crystal & space group & theory & VBM depth below vacuum [eV] \\
\hline
Sr9La6Fe6Tc4O35 (101) & Immm & ML-r2SCAN & 3.57 \\